{"compound": "CaAuGaO4", "space_group": "Pna2_1", "method": "ML-r2SCAN meta-GGA", "B/G ratio": 2.41}
{"compound": "Cu4Pt", "space_group": "I4_1/amd", "method": "ML-r2SCAN meta-GGA", "B/G ratio": 3.03}
{"compound": "B3Ga5O12", "space_group": "Ia-3d", "method": "ML-r2SCAN meta-GGA", "B/G ratio": 2.11}
{"compound": "Cu2MoRu3", "space_group": "P4/mmm", "method": "ML-r2SCAN meta-GGA", "B/G ratio": 2.48}